Estimated by a model fitted to DFT

| formula | symmetry | system | theory | result |
|---|---|---|---|---|
| CaF2 | Fm-3m | single S atom replacing F as a nearest neighbour of the Cd-on-Ca substitution | ML-estimated HSE06 | fixed-charge binding energy (q = +5) -0.12 eV |
| monoclinic HfO2 | P21/c | arsenic replacing an oxygen atom paired with a tungsten atom occupying a hafnium site | estimated HSE06 | defect-pair binding energy for As_O(-1) + W_Hf(+1) → As_O–W_Hf(0) 1.21 eV |